Estimated by a model fitted to DFT

surrogate HSE run on diamond-cubic Si, Crᵢ diffusion, charge state 0 finished: migration barrier = 1.02 eV
ML-estimated r²SCAN run on Y2O3 in Ia-3, Hf migration by the interstitial mechanism, bixbyite, charge +2 finished: migration barrier = 2.15 eV
ML-predicted r²SCAN run on AlAs in F-43m, Ta migration by the vacancy mechanism, zinc-blende, on Al's site, paired with a vacancy of Al, charge -4 finished: migration barrier = 2.12 eV
estimated r²SCAN run on zinc blende CdTe, v_Cd-mediated Si_Cd diffusion, charge state 0 finished: migration barrier = 1.91 eV
ML-predicted HSE run on Al2O3 in R-3c, P migration by the interstitial mechanism, corundum, charge +1 finished: migration barrier = 1.96 eV
ML-HSE run on YF3 in Pnma, La migration by the interstitial mechanism, orthorhombic, charge +3 finished: migration barrier = 2.05 eV
ML-r²SCAN run on zinc blende GaAs, Snᵢ diffusion, charge state +4 finished: migration barrier = 1.76 eV
surrogate HSE run on 4H-SiC, v_Si-mediated Fe_Si diffusion, charge state 0 finished: migration barrier = 5.07 eV
ML-HSE run on BAs in F-43m, La migration by the vacancy mechanism, zinc-blende, on B's site, paired with a vacancy of B, charge +3 finished: migration barrier = 4.22 eV
ML-HSE run on fluorite-type CaF₂, Ptᵢ diffusion, charge state +2 finished: migration barrier = 2.19 eV
estimated HSE run on bulk 2H-WS₂, Clᵢ diffusion, charge state -1 finished: migration barrier = 1.01 eV
ML-estimated HSE run on hexagonal La₂O₃, v_La-mediated P_La diffusion, charge state -1 finished: migration barrier = 2.35 eV
ML-predicted r²SCAN run on hexagonal BN, Crᵢ diffusion, charge state 0 finished: migration barrier = 0.22 eV
surrogate r²SCAN run on zinc blende ZnS, Snᵢ diffusion, charge state 0 finished: migration barrier = 0.77 eV
ML-HSE run on zinc blende ZnTe, Alᵢ diffusion, charge state +3 finished: migration barrier = 1.12 eV
ML-predicted HSE run on cuprite Cu₂O, Coᵢ diffusion, charge state 0 finished: migration barrier = 0.52 eV
estimated HSE run on polar orthorhombic HfO₂, Luᵢ diffusion, charge state +1 finished: migration barrier = 2.22 eV
ML-estimated r²SCAN run on zinc blende InP, Wᵢ diffusion, charge state 0 finished: migration barrier = 1.23 eV
estimated HSE run on bixbyite Sc₂O₃, Hfᵢ diffusion, charge state +2 finished: migration barrier = 2.16 eV
ML-r²SCAN run on ZrO2 in P21/c, Fe migration by the interstitial mechanism, monoclinic, charge +1 finished: migration barrier = 2.72 eV
surrogate r²SCAN run on diamond-cubic C, Reᵢ diffusion, charge state 0 finished: migration barrier = 3.36 eV
ML-predicted HSE run on α-quartz GeO₂, Coᵢ diffusion, charge state 0 finished: migration barrier = 0.24 eV
ML-r²SCAN run on wurtzite BeO, Crᵢ diffusion, charge state +2 finished: migration barrier = 1.77 eV
ML-estimated HSE run on rock salt MgO, Cᵢ diffusion, charge state -2 finished: migration barrier = 1.99 eV
ML-estimated r²SCAN run on rutile TiO₂, Auᵢ diffusion, charge state -1 finished: migration barrier = 1.13 eV
ML-r²SCAN run on diamond-cubic Ge, v_Ge-mediated Co_Ge diffusion, charge state -2 finished: migration barrier = 0.99 eV
ML-r²SCAN run on C54 TiSi₂, v_Si-mediated Pt_Si diffusion finished: migration barrier = 1.47 eV
surrogate r²SCAN run on LaAlO3 in R-3c, Re migration by the interstitial mechanism, rhombohedral, charge +3 finished: migration barrier = 3.01 eV
ML-predicted HSE run on wurtzite AlN, Geᵢ diffusion, charge state +2 finished: migration barrier = 1.23 eV
surrogate r²SCAN run on GaP in F-43m, Zr migration by the interstitial mechanism, zinc-blende, charge +2 finished: migration barrier = 1.59 eV
surrogate HSE run on bulk 2H-WSe₂, Tiᵢ diffusion, charge state 0 finished: migration barrier = 1.54 eV
ML-estimated r²SCAN run on β-Ga₂O₃, Biᵢ diffusion, charge state +5 finished: migration barrier = 1.86 eV